Surrogate-model predictions

Cmcm YSi(010) on Fm-3m HoTe(100)
functional: ML-predicted r²SCAN+rVV10
interfacial work of separation: 1.18 J/m2

P-31m CaSb2O6(10-11) on P63/mmc InSe(0001)
functional: ML-predicted r²SCAN+rVV10
interfacial work of separation: 0.3 J/m2

PtSn2(111)/TiB(101) interface
functional: ML-predicted r²SCAN+rVV10
interfacial work of separation: 2.91 J/m2

Mo5Si3(110)/ZrRh3(111) interface
functional: ML-predicted r²SCAN+rVV10
interfacial work of separation: 4.7 J/m2

PtGe2(110)/NiS(11-20) interface
functional: ML-predicted r²SCAN+rVV10
interfacial work of separation: 1.23 J/m2

Immm Ti3B4(001) on P4/mmm CoPt(101)
functional: ML-predicted r²SCAN+rVV10
interfacial work of separation: 4.15 J/m2

Pm-3m NbIr3(110) on F-43m ZnS(110)
functional: ML-predicted r²SCAN+rVV10
remark: this method failed a lab check: work of separation
interfacial work of separation: 2.5 J/m2

Au(111)–WO2(111) interface
functional: ML-predicted r²SCAN+rVV10
remark: this method has passed no lab check, and failed one on pairs that react
interfacial work of separation: 1.34 J/m2

YNi2(100)/TiW(100) [bcc (100)] interface
functional: ML-predicted r²SCAN+rVV10
interfacial work of separation: 3.6 J/m2

LiPb(11-20)/ZrH2(101) interface
functional: ML-predicted r²SCAN+rVV10
interfacial work of separation: 1.2 J/m2

monoclinic BiVO4(010)/tetragonal HfO2(001) interface
functional: ML-predicted r²SCAN+rVV10
interfacial work of separation: 2.16 J/m2

Zr2InN(0001)/BaWO4(001) interface
functional: ML-predicted r²SCAN+rVV10
remark: this method failed a lab check: work of separation
interfacial work of separation: 1.49 J/m2

P4mm PbTiO3(100) on C2/m As2Te3(100)
functional: ML-predicted r²SCAN+rVV10
interfacial work of separation: 0.27 J/m2

ThN(111)/tetragonal ZrO2(101) interface
functional: ML-predicted r²SCAN+rVV10
remark: this method failed a lab check: work of separation
interfacial work of separation: 2.39 J/m2

R-3c Ga2O3(01-12) on Cmcm MgTi2O5(110)
functional: ML-predicted r²SCAN+rVV10
interfacial work of separation: 1.28 J/m2

Ti8C5(0001)/Pb(111) interface
functional: ML-predicted r²SCAN+rVV10
interfacial work of separation: 2.68 J/m2